{"compound": "ZnO(11-20) (P6_3mc)/PbSe(100) (Fm-3m) stack, coincidence cell 3", "method": "ML-r²SCAN+rVV10", "remark": "this method failed a lab check", "work of interfacial separation [J/m2]": 0.82}
{"compound": "(10-11)-oriented ReK2N2O6F3 surface", "space_group": "R-3m, no. 166", "system": "from the bulk band edges", "method": "ML-HSE06", "IP [eV]": 7.35}
{"compound": "(11-21)-oriented Rh2Zr surface", "space_group": "P6_222, no. 180", "method": "ML-r2SCAN", "WF [eV]": 4.31}
{"compound": "Cr3MnNa3S8", "space_group": "R-3m, no. 166", "method": "ML-r2SCAN", "conduction-band effective mass [m₀]": 0.83}
{"compound": "Pd15Cu10Ca2Sr3", "space_group": "P6/mmm, no. 191", "method": "ML-r2SCAN", "bare plasma frequency ωpl [eV]": 3.61}
{"compound": "(001)-oriented AcSbSe3 surface", "space_group": "P2_1/c, no. 14", "system": "from the bulk band edges", "method": "ML-HSE06", "IP [eV]": 5.32}
{"compound": "Ni2Cd2Se3SO16", "space_group": "P-1, no. 2", "system": "at 300 kelvin", "method": "ML-r²SCAN+U", "isotopically pure κph [W m-1 K-1]": 1.43}
{"compound": "β-Al1.5Ga0.5O3/β-Al0.75In0.5Ga0.75O3 heterojunction on a (010) β-AlGaO3 substrate", "method": "an ML model of a dielectric-dependent hybrid + SOC", "remark": "this method failed a lab check", "valence band offset Ev(β-Al1.5Ga0.5O3) − Ev(β-Al0.75In0.5Ga0.75O3) [eV]": -0.27}